# ML estimates for known or invented materials (not calculations)

ML-PBEsol+U run on Pd3MnO6 (Cmmm) finished: static ε_r = 22
ML-r²SCAN+U and HSE06 run on AlIn3Fe2Se2S6 (P21/c) finished: static ε_r = 10
ML-r²SCAN run on Rb3LiP2O6F2 (P-3m1) finished: static ε_r = 6.0
ML-HSE run on VLaO4 (I41/amd) finished: static ε_r = 12
ML-r²SCAN, with HSE06's ε∞ run on C9H13NO2S (P21) finished: static ε_r = 3.6
ML-r²SCAN run on Sr3ZnSb2O9 (P63/mmc) finished: static ε_r = 23
ML-r²SCAN run on TiY2O5 (Pnma) finished: static ε_r = 15
ML-HSE run on Eu2CaO4 (Fd-3m) finished: static ε_r = 14
ML-r²SCAN run on InLaSr2O5 (Cmc21) finished: static ε_r = 19
ML-r²SCAN and r²SCAN+rVV10 run on Li2Cs2TeSe (P4mm) finished: static ε_r = 8
ML-r²SCAN and r²SCAN+rVV10 run on ZnBa2As2 (Ibam) finished: static ε_r = 20
ML-r²SCAN run on SrSi2O5 (Cmce) finished: static ε_r = 12